Rough figures, taken from calculations and perturbed at random

Compound  Space group  Case  Theory  Remark  Result
Hf0.5Zr0.5O2 in hafnia's polar orthorhombic form, with Hf and Zr in alternate (001) planes  -  C at a site normally held by O adjacent to La substituting for Zr  approximate HSE06  the host may rearrange around C_O–La_Zr(+3)  E_C − ε(+3/+1) 2.9 eV
m-HfO2  -  La_Hf-N_O pair  approximate HSE06  La_Hf–N_O(0) has rearranged away from the named sites; the host may rearrange around La_Hf–N_O(0)  0/-2 thermodynamic level below the CBM 2.77 eV
diamond cubic Si  Fd-3m  nearest-neighbour pair of one Cu atom in an interstitial position and a single Sn atom replacing Si  approximate HSE06  -  ε(+1/0) measured down from the conduction band edge 0.11 eV
4H-SiC  -  Cl on C's site next to interstitial F  approximate HSE06  -  transition level below conduction band (+2/+1) 1.54 eV
bixbyite In2O3  Ia-3  single C atom replacing O as a nearest neighbour of a single F atom replacing O  approximate HSE06  -  energy of the +1/-1 transition below the conduction band bottom 0.24 eV
Si2N2O  Cmc21  phosphorus in place of one silicon atom next to an extra, interstitial hydrogen atom  approximate HSE06  some electrons of P_Si–H_i(-4) may be the host's own; P_Si–H_i(-4) may not be converged; the host may rearrange around P_Si–H_i(-4)  -2/-4 thermodynamic level below the CBM 0.14 eV
zinc-blende SiGe  F-43m  first-neighbour pair formed by P occupying one Si site and P occupying one Si site, an ordered alloy  approximate HSE06  P_Si–P_Si(0) can rearrange into a lower defect; P_Si–P_Si can rearrange into a lower defect; at or just beyond a band edge in HSE06  +1/0 transition level relative to the CBM (downward) 0.06 eV
cubic Sc2O3  -  O monovacancy adjacent to one N atom in place of a host O atom  approximate HSE06  -  transition level below conduction band (+2/+1) 3.76 eV